A fitted model's guesses for known or invented materials (not calculations).

[ML-HSE06] K5SbO (#71): predicted least direct gap = 1.26 eV
[ML-r2SCAN+rVV10] Tl2B2Se7 (#15): predicted least direct gap = 1.67 eV
[ML-HSE06] SrMgUO5 (strontium magnesium uranium oxide) (#15): predicted least direct gap = 4.07 eV
[ML-HSE06] Ba4NiRe2O12 (barium nickel rhenium oxide) (#166): predicted least direct gap = 3.40 eV